Machine-learning estimates, not calculations

Formula	Method	Remark	Result
tetragonal TiAl(101) on top of hexagonal YSi$_2$(10-10)	surrogate r2SCAN+rVV10	-	separation work 2.6 J/m^2
hexagonal Y$_5$Ge$_3$(10-10) on top of hexagonal Cr$_2$AlC(10-10)	surrogate r2SCAN+rVV10	-	separation work 2.1 J/m^2
cubic YPt$_2$(110) on top of tetragonal CuGaS$_2$(110)	surrogate r2SCAN+rVV10	this method failed a lab check: work of separation	separation work 1.8 J/m^2
P63/mmc V2AlC(0001) on P63/mmc MgMoN2(0001)	surrogate r2SCAN+rVV10	this method failed a lab check: work of separation	separation work 2.5 J/m^2
AgMg(110) on V-ended V2AlC(0001) (211 MAX structure)	surrogate r2SCAN+rVV10	this method has passed no lab check, and failed one on pairs that react	ideal work of separation (W$_{sep}$) 3.3 J/m^2
R-3c Ti2O3(0001) on Pnma GeSe(100)	surrogate r2SCAN+rVV10	this method failed a lab check: work of separation	separation work 1.3 J/m^2
cubic Fe$_3$Al(100) on top of orthorhombic LaAsTe(001)	surrogate r2SCAN+rVV10	this method failed a lab check: work of separation	separation work 1.8 J/m^2
tetragonal PdS(110) on top of tetragonal Ba$_2$PbO$_4$(110)	surrogate r2SCAN+rVV10	-	separation work 0.8 J/m^2
cubic Sc$_3$InN(110) on top of tetragonal CdSnAs$_2$(101)	surrogate r2SCAN+rVV10	this method failed a lab check: work of separation	separation work 2.1 J/m^2
CuAu(101)–Sn-terminated SrSnO$_3$(010) interface	surrogate r2SCAN+rVV10	this method failed a lab check: a work of adhesion's change between two substrates	ideal work of separation (W$_{sep}$) 1.3 J/m^2
orthorhombic Y$_3$Ge$_4$(001) on top of orthorhombic Ru$_5$Si$_3$(110)	surrogate r2SCAN+rVV10	-	separation work 3.6 J/m^2
tetragonal Ta$_2$Ni(101) on top of cubic V$_3$Sn(100)	surrogate r2SCAN+rVV10	-	separation work 4.8 J/m^2
cubic TiIr$_3$(110) on top of monoclinic Al$_2$O$_3$(100)	surrogate r2SCAN+rVV10	this method failed a lab check: work of separation	separation work 1.3 J/m^2
I4/mmm Pa(110) on Pnma PdSi(111)	surrogate r2SCAN+rVV10	-	separation work 3.5 J/m^2
Fm-3m Rh(111) on P4/mmm TiAl(101)	surrogate r2SCAN+rVV10	-	separation work 5.4 J/m^2
tetragonal BaNb$_7$O$_9$(001) on top of cubic YSb(100)	surrogate r2SCAN+rVV10	-	separation work 1.5 J/m^2
cubic NiAl(110) on top of cubic Sr$_3$SnO(100)	surrogate r2SCAN+rVV10	-	separation work 1.6 J/m^2
hexagonal TlInS$_2$(0001) on top of tetragonal ZrO$_2$(001)	surrogate r2SCAN+rVV10	-	separation work 0.3 J/m^2
cubic CoAl(111) on top of tetragonal InBi(001)	surrogate r2SCAN+rVV10	-	separation work 2.8 J/m^2
cubic TmAu(111) on top of hexagonal La(0001)	surrogate r2SCAN+rVV10	-	separation work 2.2 J/m^2
hexagonal Ti(0001) on top of rhombohedral CaPtF$_6$(01-12)	surrogate r2SCAN+rVV10	this method failed a lab check: work of separation	separation work 6.7 J/m^2
trigonal CaMg$_2$Bi$_2$(10-11) on top of rhombohedral Bi$_2$Se$_3$(0001)	surrogate r2SCAN+rVV10	-	separation work 0.3 J/m^2
hexagonal Mg(10-10) on top of monoclinic Ca$_3$V$_2$O$_8$(100)	surrogate r2SCAN+rVV10	this method failed a lab check: work of separation	separation work 1.1 J/m^2
P4/mmm FeNi(001) on Fd-3m LaRu2(110)	surrogate r2SCAN+rVV10	-	separation work 4 J/m^2
cubic DyH$_2$(111) on top of orthorhombic CuSbS$_2$(001)	surrogate r2SCAN+rVV10	this method failed a lab check: work of separation	separation work 1.8 J/m^2
cubic CoSi$_2$(111) on top of orthorhombic Si$_2$CN$_4$(100)	surrogate r2SCAN+rVV10	this method failed a lab check: work of separation	separation work 1.3 J/m^2
cubic ScAl$_3$(111) on top of hexagonal Pt$_2$B(0001)	surrogate r2SCAN+rVV10	-	separation work 4.4 J/m^2
cubic Ac(111) on top of tetragonal AgGaSe$_2$(101)	surrogate r2SCAN+rVV10	this method failed a lab check: work of separation	separation work 1.9 J/m^2
Ir(001) on NbN(110) (rock salt structure)	surrogate r2SCAN+rVV10	this method has passed no lab check, and failed one on pairs that react	ideal work of separation (W$_{sep}$) 4.5 J/m^2
cubic ScRh$_3$(110) on top of hexagonal Hf$_3$Al$_3$C$_5$(0001)	surrogate r2SCAN+rVV10	-	separation work 4.3 J/m^2
cubic PrHg(110) on top of orthorhombic YFeO$_3$(001)	surrogate r2SCAN+rVV10	this method failed a lab check: work of separation	separation work 2.3 J/m^2
I4/mcm TiSb2(101) on P63/mmc Lu(10-10)	surrogate r2SCAN+rVV10	-	separation work 2.5 J/m^2